Surrogate-model predictions

Compound  Space group  Case  Theory  Result
β-Si3N4  -  nearest-neighbour configuration of an interstitial Mn atom and Mg substituting for Si  estimated HSE06  energy released by the reaction Mg_Si(-2) + Mn_i(+2) → Mg_Si–Mn_i(0) 3.2 eV
2H-WSe2  P63/mmc  complex of an As_Se substitution and a Mn interstitial  surrogate HSE06  binding energy (positive if they attract) (between neutral defects) 1.77 eV
polar orthorhombic HfO2  Pca21  one Ta atom in place of a host Hf atom and Li at an interstitial site on neighbouring sites  ML-HSE06  pair binding energy (Ta_Hf(-3) + Li_i(-1) → Ta_Hf–Li_i(-4)) 1.26 eV
bulk 2H-MoS2  -  carbon substituting for sulfur paired with manganese on the molybdenum site  estimated HSE06  fixed-charge binding energy for C_S(0) + Mn_Mo(+1) → C_S–Mn_Mo(+1) 0.26 eV
ZB AsGa  -  Ge substituting for Ga adjacent to interstitial vanadium  ML-estimated HSE  complex binding energy (neutral defects, > 0 is attractive) 0.26 eV
zinc-blende GaP  -  nearest-neighbour configuration of Sb on the Ga sublattice and the S_P substitutional defect  ML-HSE06  binding energy with pair and constituents neutral 0.6 eV
fluorite CaF2  -  Y_Ca substitutional defect and B on the Ca sublattice on neighbouring sites  ML-predicted HSE06  association energy for B_Ca(+2) + Y_Ca(+1) → B_Ca–Y_Ca(+3) -0.32 eV
cubic BN  -  Mg on the B site beside a Ca atom occupying a B site  ML-estimated HSE06  Fermi-level-dependent binding energy at mid-gap -0.75 eV
wurtzite ZnO  -  Be interstitial in the first coordination shell of Al occupying one Zn site  estimated HSE06  binding energy (positive if they attract) (between neutral defects) -0.94 eV
hafnon, HfSiO4  -  substitutional Zn on the Hf site as a nearest neighbour of Si occupying one Hf site  surrogate HSE06  binding energy (attraction positive) for Si_Hf(+1) + Zn_Hf(0) → Si_Hf–Zn_Hf(+1) 0.91 eV
β-Ga2O3  C2/m  S on O's site next to interstitial F  estimated HSE06  pair binding energy for a Fermi level at the conduction band's bottom 0.25 eV
rhombohedral LaAlO3  -  one Re atom in place of a host La atom in the first coordination shell of Si at a site normally held by O  ML-estimated HSE06  energy gain upon Re_La(+2) + Si_O(+4) → Re_La–Si_O(+6) 0.37 eV
rutile SnO2  -  F replacing an O atom paired with Sr replacing a Sn atom  ML-HSE06  binding energy (positive if they attract) (between neutral defects) 3.21 eV
4H-SiC  -  Ba_C substitution next to P in place of one C atom  surrogate HSE06  binding energy (positive if they attract) (Ba_C(-1) + P_C(+1) → Ba_C–P_C(0)) 0.52 eV
α-quartz SiO2  -  Ge in place of one Si atom paired with substitutional Na on the Si sublattice  ML-predicted HSE06  pair binding energy for a Fermi level at mid-gap 0.23 eV
α-Al2O3  -  one Cr atom in an interstitial position as a nearest neighbour of a vacancy left by a missing Al atom  ML-predicted HSE06  complex binding energy, v_Al(0) + Cr_i(+3) → v_Al–Cr_i(+3) 3.16 eV
bixbyite In2O3  -  first-neighbour pair formed by Cu at a site normally held by In and Ga at a site normally held by In  surrogate HSE06  binding energy (positive if they attract) (between neutral defects) 0.11 eV
cubic Y2O3  Ia-3  phosphorus on the yttrium site beside a C_Y substitution  surrogate HSE06  binding energy of the pair in charge state +4 0.67 eV
bulk 2H-WS2  -  complex of Y occupying one W site and the Sn-on-W substitution at nearest-neighbour separation  ML-HSE06  binding energy when E_F lies at the conduction band's bottom -1.54 eV
silicon  -  nearest-neighbour pair of a single N interstitial and an interstitial Fe atom  ML-HSE06  pair binding energy (Fe_i(+1) + N_i(0) → Fe_i–N_i(+1)) 1.27 eV
monoclinic ZrO2  -  complex of Cl replacing an O atom and S on the O site  estimated HSE06  neutral-state association energy 0.38 eV
wurtzite GaN  P63mc  complex of a single Lu atom replacing Ga and one F atom in an interstitial position at nearest-neighbour separation  ML-estimated HSE06  defect-pair binding energy for Lu_Ga(0) + F_i(-1) → Lu_Ga–F_i(-1) 0.72 eV
zinc-blende ZnS  F-43m  extra Fe atom between lattice sites paired with one Li atom in an interstitial position at nearest-neighbour distance  estimated HSE06  binding energy of the pair in charge state -1 0.46 eV
orthorhombic Si2N2O  -  C on Si's site next to In on Si's site  estimated HSE06  energy released by the reaction C_Si(0) + In_Si(0) → C_Si–In_Si(0) 1.1 eV
anatase TiO2  -  Br on O's site next to F on O's site  surrogate HSE06  binding energy (positive if they attract) (Fermi level at the host's own trapped hole's level) -0.18 eV
cubic diamond (C)  -  1NN complex of Sn at a site normally held by C with In occupying one C site  ML-estimated HSE06  binding energy for E_F pinned at mid-gap -0.95 eV
zinc-blende InP  -  nearest-neighbour pair of Fe on the In sublattice and Cl substituting for P  ML-HSE06  energy lowering upon pairing, Cl_P(+2) + Fe_In(-1) → Cl_P–Fe_In(+1) 1.13 eV
tetragonal SrTiO3  I4/mcm  La_Sr-Cl_i pair  surrogate HSE06  binding energy of the neutral pair 0.81 eV
CuAu-I ordered InGaAs2  P-4m2  B atom occupying a Ga site next to an In vacancy, an ordered alloy  surrogate HSE06  binding energy (positive if they attract) (between neutral defects) 0.08 eV